| formula | theory | remark | work per unit area to separate the interface without relaxation [J/m^2] |
|---|---|---|---|
| Sn3Ta electrode on amorphous Al2O3 | ML-r²SCAN | a learned potential made the glass | 0.42 |
| Re3La electrode on amorphous Al2O3, with 7 interfacial O atoms per nm² | ML-r²SCAN | a learned potential made the glass | 2.38 |
| largely disordered AuLa electrode on amorphous HfSiO4 | ML-r²SCAN | a learned potential made the glass | 2.58 |
| Zr3Pb on amorphous ZrO2 | ML-r²SCAN | a learned potential made the glass | 2.89 |
| InIr electrode on amorphous ZrO2, with 7 interfacial O atoms per nm² | ML-r²SCAN | a learned potential made the glass | 2.65 |
| largely disordered Tl3Ir electrode on amorphous HfO2, with 7 interfacial O atoms per nm² | ML-r²SCAN | a learned potential made the glass | 2.28 |
| crystalline Nb3W on amorphous HfO2 | ML-r²SCAN | a learned potential made the glass | 3.08 |
| largely disordered Zn on amorphous Al2O3 with 2 O/nm² between them | ML-r²SCAN | a learned potential made the glass | 1.91 |
| Zr3Bi electrode on amorphous HfO2, with 7 interfacial O atoms per nm² | ML-r²SCAN | a learned potential made the glass | 3.27 |
| Tl3Sn on amorphous HfO2 | ML-r²SCAN | a learned potential made the glass | 0.30 |
| MoTi electrode on amorphous ZrO2, with 4.5 interfacial O atoms per nm² | ML-r²SCAN | a learned potential made the glass | 3.80 |
| largely disordered Al3Ru electrode on amorphous HfO2, with 7 interfacial O atoms per nm² | ML-r²SCAN | a learned potential made the glass | 3.52 |
| LaHf electrode on amorphous HfO2 | ML-r²SCAN | a learned potential made the glass | 3.02 |
| SrV electrode on amorphous HfSiO4 | ML-r²SCAN | a learned potential made the glass | 2.49 |
| crystalline ScN on amorphous HfSiO4 | ML-r²SCAN | a learned potential made the glass | 1.49 |
| Zr3Pd electrode on amorphous Al2O3 | ML-r²SCAN | a learned potential made the glass | 3.32 |
| Cd3Cu electrode on amorphous ZrO2 | ML-r²SCAN | a learned potential made the glass | 0.51 |
| Ca3V electrode on amorphous ZrO2 | ML-r²SCAN | a learned potential made the glass | 3.55 |
| crystalline Hf electrode on amorphous HfSiO4, with 4.5 interfacial O atoms per nm² | ML-r²SCAN | a learned potential made the glass | 2.26 |
| Os3Ni electrode on amorphous Al2O3, with 7 interfacial O atoms per nm² | ML-r²SCAN | a learned potential made the glass | 1.49 |
| NiHf on amorphous ZrO2 | ML-r²SCAN | a learned potential made the glass | 3.78 |
| crystalline IrRu electrode on amorphous HfO2 | ML-r²SCAN | a learned potential made the glass | 1.53 |
| HfAg electrode on amorphous Al2O3 | ML-r²SCAN | a learned potential made the glass | 1.51 |
| crystalline VN electrode on amorphous ZrO2, with 2 interfacial O atoms per nm² | ML-r²SCAN | a learned potential made the glass | 3.14 |